Calculated results with some random noise added

[approximate HSE06] wurtzite GaN, complex of C replacing a N atom and a V_Ga vacancy (remark: C_N–v_Ga(+4) can rearrange into a lower defect; C_N–v_Ga can rearrange into a lower defect; the host may rearrange around C_N(+3)): binding energy (Fermi level at the valence band's top) = 6.23 eV
[approximate HSE06] β-Si3N4, Mg at a Si site paired with substitutional Ti on the Si sublattice: binding energy (positive if they attract) (Mg_Si(-2) + Ti_Si(0) → Mg_Si–Ti_Si(-2)) = -0.25 eV
[approximate HSE06] HfZrO4 [Pc], complex of a W atom occupying a Hf site and an extra, interstitial H atom, an ordered alloy (remark: some electrons of W_Hf–H_i(-5) may be the host's own; W_Hf–H_i(-5) may not be converged; the host may rearrange around W_Hf–H_i(-5); some electrons of W_Hf(-4) may be the host's own): binding energy (positive if they attract) (W_Hf(-4) + H_i(-1) → W_Hf–H_i(-5)) = 0.09 eV
[approximate HSE06] 2H-MoS2 [P63/mmc], 1NN complex of F substituting for S with a single C atom replacing S: association energy for C_S(-1) + F_S(-1) → C_S–F_S(-2) = 0.66 eV
[approximate HSE06] Si-I, complex of a Pt atom occupying a Si site and a C_i interstitial (remark: Pt_Si–C_i(0) can rearrange into a lower defect; the host may rearrange around Pt_Si–C_i(0); Pt_Si–C_i can rearrange into a lower defect): binding energy of the pair in charge state 0 = 1.81 eV
[approximate HSE06] alpha-Al2O3, C on O's site next to Cl on O's site: binding energy (positive if they attract) (C_O(0) + Cl_O(+1) → C_O–Cl_O(+1)) = 1.01 eV
[approximate HSE06] InGaZnO4 [P2/m], Al on Zn's site next to Sn on Ga's site, an ordered alloy: binding energy (positive if they attract) (Al_Zn(+1) + Sn_Ga(+1) → Al_Zn–Sn_Ga(+2)) = -0.39 eV
[approximate HSE06] orthorhombic Si2N2O, O vacancy as a nearest neighbour of one F atom in place of a host O atom: binding energy (positive if they attract) (F_O(-1) + v_O(-1) → F_O–v_O(-2)) = 0.35 eV
[approximate HSE06] cubic diamond (C), Si on C's site next to Si on C's site: pair binding energy for a Fermi level at the conduction band's bottom = -2.6 eV
[approximate HSE06] h-BN [P63/mmc], C on B's site next to C on B's site: binding energy (positive if they attract) (C_B(+1) + C_B(+1) → C_B–C_B(+2)) = -1.18 eV
[approximate HSE06] 2H-WSe2, nearest-neighbour configuration of P substituting for Se and an empty W lattice site (remark: P_Se–v_W(0) can rearrange into a lower defect; P_Se–v_W can rearrange into a lower defect): pair binding energy (P_Se(0) + v_W(0) → P_Se–v_W(0)) = 0.34 eV
[approximate HSE06] CaF2 [Fm-3m], complex of Y substituting for Ca and Y on the Ca sublattice at nearest-neighbour separation (remark: the host may rearrange around Y_Ca–Y_Ca(-1); the host may rearrange around Y_Ca(-1)): defect-pair binding energy for Y_Ca(-1) + Y_Ca(0) → Y_Ca–Y_Ca(-1) = 1.51 eV
[approximate HSE06] 4H-SiC [P63mc], first-neighbour pair formed by F substituting for C and a vacancy left by a missing Si atom (remark: v_Si can rearrange into a lower defect): binding energy of the 0 complex = 3.72 eV
[approximate HSE06] bixbyite In2O3 [Ia-3], Mg on In's site next to Si on In's site: binding energy (Fermi level at the conduction band's bottom) = 0.74 eV
[approximate HSE06] monoclinic ZrO2 [P21/c], aluminum replacing a zirconium atom paired with magnesium at a zirconium site (remark: the host may rearrange around Al_Zr–Mg_Zr(-1)): stabilization energy of the pair in Al_Zr(-1) + Mg_Zr(0) → Al_Zr–Mg_Zr(-1) = 1.56 eV
[approximate HSE06] monoclinic HfO2 [P21/c], nearest-neighbor pair of Y replacing a Hf atom and a Sc atom occupying a Hf site: pair binding energy for a Fermi level at mid-gap = -0.05 eV